Estimates for ideal, clean interfaces

We ran ML-r2SCAN+rVV10 on a P6_3/mmc NbSe2 (0001)/C2/m TaSb2 (20-1) stack and found that its work per unit area to separate the interface into two free surfaces is 0.6 J/m2.
When a P4/mmm NbIr (110)/P4_2/nmc HfO2 (100) stack is calculated with ML-r2SCAN+rVV10 (remark: this method failed a lab check: work of separation), the work per unit area to separate the interface into two free surfaces is 2.3 J/m2.
We ran ML-r2SCAN+rVV10 on Pnma TiSi(001) on Fm-3m K2SnCl6(110) (remark: this method failed a lab check: work of separation) and found that its work per unit area to separate the interface into two free surfaces is 0.9 J/m2.
When a Fm-3m CoSi2 (111)/I-42d MgSiAs2 (110) stack is calculated with ML-r2SCAN+rVV10 (remark: this method failed a lab check: work of separation), the work per unit area to separate the interface into two free surfaces is 1.5 J/m2.
When an Im-3m W (111)/Cmmm Nb5B6 (010) stack is calculated with ML-r2SCAN+rVV10, the work per unit area to separate the interface into two free surfaces is 4.8 J/m2.
When a Cmcm Sr3Sn2O7 (100)/R-3m Ba2NF (10-14) stack is calculated with ML-r2SCAN+rVV10, the work per unit area to separate the interface into two free surfaces is 1.3 J/m2.
We ran ML-r2SCAN+rVV10 on a Fm-3m TiC (100)/C2/m TaSb2 (001) stack and found that its work per unit area to separate the interface into two free surfaces is 2.5 J/m2.
When the interface between V (110) and HfSi2 (111) is calculated with ML-r2SCAN+rVV10 (remark: this method has passed no lab check, and failed one on pairs that react), the reversible work per unit area to separate the interface into two free surfaces is 4.5 J/m2.
When an I4/mmm In (001)/P4_2/m PdS (001) stack is calculated with ML-r2SCAN+rVV10 (remark: this method failed a lab check: work of separation), the work per unit area to separate the interface into two free surfaces is 1.7 J/m2.
When the interface between Sb (0001) and Sc-terminated ScB2 (0001) is calculated with ML-r2SCAN+rVV10 (remark: this method has passed no lab check, and failed one on pairs that react), the reversible work per unit area to separate the interface into two free surfaces is 1.6 J/m2.
We ran ML-r2SCAN+rVV10 on a Pm-3m Sc3InN (100)/Ia-3 Sc2O3 (100) stack (remark: this method failed a lab check: work of separation) and found that its work per unit area to separate the interface into two free surfaces is 1.7 J/m2.
We ran ML-r2SCAN+rVV10 on an I-42d AgAlS2 (110)/I-42d MgSiAs2 (110) stack and found that its work per unit area to separate the interface into two free surfaces is 1.3 J/m2.
When F-43m CdS(111)A on F-43m InP(111)B is calculated with ML-r2SCAN+rVV10, the work per unit area to separate the interface into two free surfaces is 1.7 J/m2.
When a P2_13 CoSi (111)/P6_3mc CdBr2 (0001) stack is calculated with ML-r2SCAN+rVV10 (remark: this method failed a lab check: work of separation), the work per unit area to separate the interface into two free surfaces is 0.5 J/m2.
We ran ML-r2SCAN+rVV10 on a P4/mbm V3B2 (110)/Fddd Ag2SeO4 (001) stack (remark: this method failed a lab check: work of separation) and found that its work per unit area to separate the interface into two free surfaces is 5.3 J/m2.
We ran ML-r2SCAN+rVV10 on a Pna2_1 ZnSiN2 (010)/C222_1 Y3TaO7 (010) stack and found that its work per unit area to separate the interface into two free surfaces is 1.8 J/m2.